# A fitted model's guesses for materials that may not exist (not simulated directly)

With ML-HSE06 + spin-orbit coupling, we obtain for the In₀.₅Ga₀.₅As₀.₉₃₇₅Sb₀.₀₆₂₅/InₓAl₁₋ₓAs (x = 0.5) heterojunction, strained to InP (001) a predicted energy gap of In₀.₅Al₀.₅As of 1.4 eV.
Calculations on the AlAs₁₋ₓPₓ (x = 0.125)/AlₓGa₁₋ₓAs (x = 0.5625) heterojunction, strained to GaAs (001) with ML-HSE06 + spin-orbit coupling yield a predicted energy gap of Al₀.₅₆₂₅Ga₀.₄₃₇₅As of 2.0 eV.
With ML-HSE06 + spin-orbit coupling, we obtain for the AlₓGa₁₋ₓSb (x = 0.4375)/AlₓGa₁₋ₓSb (x = 0.5625) heterojunction, strained to InP (110) a predicted energy gap of Al₀.₅₆₂₅Ga₀.₄₃₇₅Sb of 0.9 eV.
Calculations on InAs0.3125P0.6875/GaP on InP(001) with ML-HSE06 + spin-orbit coupling yield a predicted energy gap of GaP of 0.8 eV.
Calculations on GaAs0.6875Sb0.3125/In0.3125Al0.6875As0.875P0.125 on InP(001) with ML-HSE06 + spin-orbit coupling yield a predicted energy gap of In₀.₃₁₂₅Al₀.₆₈₇₅As₀.₈₇₅P₀.₁₂₅ of 1.8 eV.
Calculations on Zn0.25Mg0.75S0.9375Se0.0625/Si0.21875Ge0.6875Sn0.09375 on GaAs0.625P0.375(110) with ML-HSE06 + spin-orbit coupling yield a predicted energy gap of Si₀.₂₁₈₇₅Ge₀.₆₈₇₅Sn₀.₀₉₃₇₅ of 0.54 eV.
Calculations on Al0.3125Ga0.6875As0.625P0.375/Si on GaP(001) with ML-HSE06 + spin-orbit coupling yield a predicted energy gap of Si of 1.3 eV.
With ML-HSE06 + spin-orbit coupling, we obtain for Zn0.4375Cd0.5625Se/GaAs0.5P0.5 on GaAs(001) a predicted energy gap of GaAs₀.₅P₀.₅ of 1.7 eV.
Calculations on the InₓGa₁₋ₓAs (x = 0.125)/GaP heterojunction, strained to AlAs₀.₃₇₅P₀.₆₂₅ (110) with ML-HSE06 + spin-orbit coupling yield a predicted energy gap of GaP of 2.0 eV.
With ML-HSE06 + spin-orbit coupling, we obtain for the In₀.₈₁₂₅Ga₀.₁₈₇₅As₀.₆₈₇₅P₀.₃₁₂₅/Al₀.₅₆₂₅Ga₀.₄₃₇₅As₀.₃₇₅Sb₀.₆₂₅ heterojunction, strained to InP (001) a predicted energy gap of Al₀.₅₆₂₅Ga₀.₄₃₇₅As₀.₃₇₅Sb₀.₆₂₅ of 1.4 eV.
Calculations on the CdₓMg₁₋ₓS (x = 0.3125)/Si₁₋ₓGeₓ (x = 0.875) heterojunction, strained to Si₀.₅Ge₀.₅ (001) with ML-HSE06 + spin-orbit coupling yield a predicted energy gap of Si₀.₁₂₅Ge₀.₈₇₅ of 0.8 eV.
With ML-HSE06 + spin-orbit coupling, we obtain for AlAs/Hg0.625Cd0.375S0.8125Te0.1875 on InP(001) a predicted energy gap of Hg₀.₆₂₅Cd₀.₃₇₅S₀.₈₁₂₅Te₀.₁₈₇₅ of 0.56 eV.